Surrogate-model predictions for known or invented materials (not first-principles results)

With ML-r²SCAN, we obtain for amorphous zirconium silicon aluminum oxide (Si/(Zr+Si+Al) = 0.21, Al/(Zr+Si+Al) = 0.04) (remark: a learned potential made the glass) a static dielectric constant of 17.8.

Calculations on selenium incorporated on the oxygen sublattice in (H3O)LiSO4 (Pna21) (in the growth limit that most favours this defect) with ML-r2SCAN with HSE06 band edges (remark: further charges may be stable) yield a formation energy with Fermi level in mid gap of 1.47 eV.

Calculations on La3NiAlO7 (P63) with ML-r²SCAN yield a bulk modulus of 120 GPa.

Calculations on amorphous silicon lanthanum scandium oxide (La/(Si+La+Sc) = 0.42, Sc/(Si+La+Sc) = 0.14) with ML-r²SCAN (remark: a learned potential made the glass) yield a formation energy of -3.42 eV/atom.

With ML-r2SCAN+rVV10, we obtain for amorphous SiAlON (23.6 at.% Si, 15.1 at.% Al, 44.1 at.% O and 17.2 at.% N) (remark: a learned potential made the glass) a density of 2.79 g/cm³.

With ML-r2SCAN+rVV10, we obtain for Ta3B2(100) grown on BaZrO3(100), coincidence cell 2 (remark: this method failed a lab check) a work of separation of 2.52 J/m².

With ML-PBEsol, we obtain for Ga2Ag5 (C2/m) a phonon-limited resistivity at 300 K of 7.4 μΩ cm.

With ML-r²SCAN, we obtain for the Sr_Sb–Sb_Sr double antisite in Sr2CrSbO6 (P21/c) (charge: 0) an energy to exchange two nearby atoms of 4.79 eV.

Calculations on KRb2In3Te6 (P-1) with ML-r2SCAN+rVV10 yield an energy of formation of -0.84 eV/atom.

Calculations on monolayer WSi2N4 on Rh(100) with ML-r2SCAN+rVV10 yield a unrelaxed work of separation of 0.60 J/m².

With ML-r2SCAN+rVV10 with HSE06 band edges, we obtain for bromine incorporated on the selenium sublattice in Rb2Pd3Se4 (Fddd) (in the growth limit that most favours this defect) (remark: further charges may be stable) a formation energy with Fermi level in mid gap of 1.64 eV.

Calculations on a neutral Mg vacancy in HfMg2Mn2Os4C9 (P21/m) (Mg-rich) with ML-r²SCAN yield a defect formation energy of 2.30 eV.